## ScGa2 on AlGaN2(000-1)
ML-r²SCAN with HSE06 band edges results
remark: this method failed a lab check
n-type Schottky barrier: 1.57 eV